orthorhombic Co4In9La12Ni6Sn6 (space group Immm) by ML-r²SCAN -> ε′(633 nm) 2.1
amorphous Sb31Te61As8 by ML-r²SCAN+rVV10 (remark: a learned potential made the glass) -> mean number of nearest neighbours 2.6
Mn5ZnSi2 (space group I4/mcm) by ML-r²SCAN -> Pugh ratio (K/G) 1.263
EuPt4Si (space group P6/mmm) by ML-r²SCAN -> interband imaginary permittivity ε″ at 0.75 eV 49.9